Rough figures, taken from calculations and perturbed at random

approximate HSE06 predicts that Cd substituting for Ga as a nearest neighbour of an extra F atom between lattice sites in hexagonal GaN (remark: Cd_Ga–F_i can rearrange into a lower defect) has a transition level above valence band (0/-1) of 0.89 eV.
approximate HSE06 predicts that one Mg atom in place of a host Si atom and Mg occupying one Si site on neighbouring sites in β-Si3N4 (remark: the host may rearrange around Mg_Si–Mg_Si(0)) has a neutral-state association energy of 1.67 eV.
approximate HSE06 predicts that N on O's site next to W on In's site in InGaZnO4 (P2/m) (an ordered alloy) (remark: N_O–W_In(+5) is lower with its parts further apart; the host may rearrange around N_O–W_In(+5); N_O–W_In(+5) may not be converged; the host may rearrange around N_O(+2); W_In(+3) may not be converged) has an energy lowering upon pairing, N_O(+2) + W_In(+3) → N_O–W_In(+5) of -1.14 eV.
approximate HSE06 gives Mg substituting for Ga in β-Ga2O3 (C2/m) a transition level above valence band (0/-1) of 0.45 eV.
approximate HSE06 predicts that Cu in interstitial configuration with charge +1 in CaF2 (fluorite-type) has an energy barrier for diffusion (excluding formation) (in all three dimensions) of 1.51 eV.
approximate r2SCAN predicts that vacancy-mediated Ti diffusion in Y2O3 (Ia-3) (bixbyite, on Y's site, paired with a vacancy of Y, charge -2) has a kinetic barrier to long-range diffusion (in all three dimensions) of 2.72 eV.
approximate HSE06 hybrid DFT gives Si on C's site next to vanadium (V, which isn't a vacancy) on Si's site in 4H-SiC (P63mc) an Eb (positive if bound) for Si_C^{×} + vanadium_Si^{×} → (Si_C-vanadium_Si)^{×} of 0.78 eV.
approximate HSE06 predicts that interstitial Co in charge state +1 in ZrSiO4 (zircon-type, unpaired electrons: 2) (remark: By the program's test, r2SCAN's top is a crossing of two electronic states, and not a smooth saddle) has an energy barrier for diffusion (excluding formation) (along [0 0 1]) of 0.48 eV.
approximate r2SCAN predicts that Fe_int [+3] in TiO2 (rutile, unpaired electrons: 3) (remark: The test that the top is a first-order saddle didn't settle; If the spin changes on the way, to 5 unpaired electrons, the barrier in r2SCAN could be as low as 0.20 eV; In HSE06 the form with 5 unpaired electrons is 0.30 eV lower, and its own barrier is 0.24 eV) has a diffusion barrier (along [0 0 1]) of 0.65 eV.
approximate HSE06 predicts that a complex of a vacant S site and a missing S atom in zinc-blende ZnS (F-43m) has a defect-pair binding energy for v_S(0) + v_S(+2) → v_S–v_S(+2) of 0.89 eV.
approximate HSE06 gives Si on B's site next to interstitial H in cubic BAs a charge-neutral pair binding energy of 2.25 eV.
approximate DFT (r2SCAN) gives vanadium migration by the interstitial mechanism in ZnO (P63mc) (wurtzite, charge +3, unpaired electrons: 2) (remark: In r2SCAN a form with the displaced host atom further from the guest, or the host further rearranged, lies up to 0.3 eV below the lowest compact form) a migration barrier (in all three dimensions) of 1.3 eV.
approximate HSE06 gives a Cl atom occupying a Se site beside Al replacing a Zn atom in zinc-blende ZnSe (remark: the host may rearrange around Al_Zn–Cl_Se(0)) a binding energy (positive if they attract) (Al_Zn(+1) + Cl_Se(+1) + 2 e⁻ → Al_Zn–Cl_Se(0)) of -0.02 eV.
approximate HSE06 predicts that the first-neighbour pair formed by the O vacancy and Ti occupying one Hf site in hafnon (HfSiO4) has a thermodynamic charge transition level (0/-1) from the valence band of 4.43 eV.
approximate HSE06 predicts that arsenic in place of one carbon atom paired with oxygen replacing a carbon atom in C (Fd-3m) (remark: As_C–O_C(0) has rearranged away from the named sites) has a binding energy (positive if they attract) (Fermi level at mid-gap) of 2.66 eV.
approximate r2SCAN gives the interstitial Ge atom in the +4 charge state in wurtzite AlN (remark: In r2SCAN a form with the displaced host atom further from the guest, or the host further rearranged, lies up to 0.5 eV below the lowest compact form) a migration enthalpy (within the (0 0 1) plane) of 1.99 eV.